Ca2Hf5Sb in Pbam was studied in ML-DFT (r2SCAN), where its product of resistivity and mean free path equals 27 ×10⁻¹⁶ Ω m².
Within ML-DFT (r2SCAN), Ti2Cu3B4WAu4 in P4/mmm is found to have a product of resistivity and mean free path of 16 ×10⁻¹⁶ Ω m².
Within ML-DFT (r2SCAN), Fe4SnGe3 in R3 is found to have a product of resistivity and mean free path of 31 ×10⁻¹⁶ Ω m².
LaCuAl5 in P4/mmm was studied in ML-DFT (r2SCAN), where its product of resistivity and mean free path equals 15 ×10⁻¹⁶ Ω m².
Within ML-DFT (r2SCAN), La3Ga4Ge4 in Immm is found to have a product of resistivity and mean free path of 20 ×10⁻¹⁶ Ω m².
Within ML-DFT (r2SCAN), Ti6FeSb2 in P-62m is found to have a product of resistivity and mean free path of 25 ×10⁻¹⁶ Ω m².
Within ML-DFT (r2SCAN), YNi5 in Cmmm is found to have a product of resistivity and mean free path of 11 ×10⁻¹⁶ Ω m².
Within ML-DFT (r2SCAN), Sc5Mg4Fe in P4/mmm is found to have a product of resistivity and mean free path of 17 ×10⁻¹⁶ Ω m².
Within ML-DFT (r2SCAN), CaSc2Be17Ge3Pd2 in Cm is found to have a product of resistivity and mean free path of 27 ×10⁻¹⁶ Ω m².
Within ML-DFT (r2SCAN), Mg5Zn4 in P63/mcm is found to have a product of resistivity and mean free path of 15 ×10⁻¹⁶ Ω m².
Within ML-DFT (r2SCAN), ScY3Zr2N6 in C2/m is found to have a product of resistivity and mean free path of 15 ×10⁻¹⁶ Ω m².
CaMg2CuGe2 in I4/m was studied in ML-DFT (r2SCAN), where its product of resistivity and mean free path equals 24 ×10⁻¹⁶ Ω m².